Estimates, from a fitted model

ML-estimated volume per atom [Å³]:
TlAsSi₂Se₆ | 26.3
Pr₂Al₆H₆O₁₅ | 9.06
P4/nmm PbFBr₀.₂₇I₀.₇₃ | 25.4
K3Fe4As2O8F9 | 14.26
BaCd₂Li₂Si₂ | 22.5
TiBr | 22.2
RbAg3IrO4 | 16.29
Ca₁.₆₃Sr₀.₃₇CoWO₆ | 11.86
Al₂Zn₂Se₅ | 22.9
Rb₂Zn₃Y₂Ti₃O₁₃ | 13.66
Ba₂PrInSe₅ | 30.2
K₂BaGe₈Pt₂N₈ | 17.72
K₀.₄Cs₀.₆BF₄ | 16.18
ZrSiS4 | 21.9
P2₁/c AgSbCdSe₃ | 24.9
Sn₂WS₅ | 22.9
Rh₃Pb | 15.51
Ag₂Ce(PO₄)₂ | 13.70
GdI₂ClO₅ | 17.66
Cs₂SiTe₄ | 41.5
Li₃SrSH₅O₆ | 10.66
Na₂CaH₄Se₂O₁₀ | 11.70
CsTb₂Ag₃S₄Te | 25.2
Pb₂Sr | 33.1